In place of calculations or measurements, all entries below give a machine-learned model's estimate of what the named method would yield. Some random noise has been added.

For Al substituting for Ge immediately neighbouring the Nb_i defect in SiGe, the surrogate HSE06 neutral binding energy (referenced to the two isolated neutral defects, positive if pairing is favoured) is 1.44 eV.
Turning to substitutional As on the Si site at the plane of contact between Nb and Si(110) (remark: an idealized interface), the surrogate r2SCAN solute segregation energy (energy with the dopant at its preferred interface site less that with it in the semiconductor) amounts to -1.1 eV.
For the relaxed film-substrate work of separation for Nb(110) on BaO-ended BaTiO3(001) (cubic perovskite structure) with F impurities at 7.4e14 cm⁻² between them (remark: not checked against measurements), the surrogate r2SCAN value is about 0.6 J/m².
The surrogate HSE06 defect-pair binding energy (all species neutral, positive for attraction) for the Mn_i defect with Cr at an interstitial site as its nearest neighbour in germanium is 2.01 eV.
As for the Mg-on-Ge substitution at the boundary between Ge(110) and a film of TaGe2 (CrSi2 type) (remark: an idealized interface), the segregation energy per atom (most stable interface position minus a position inside the semiconductor) with surrogate r2SCAN comes out at -1.59 eV.
